# Properties predicted by machine learning for real and hypothetical materials

| Formula | Method | Unrelaxed work of separation [J/m²] |
|---|---|---|
| SnSe monolayer on a TaSe2 electrode | ML-r2SCAN+rVV10 | 0.42 |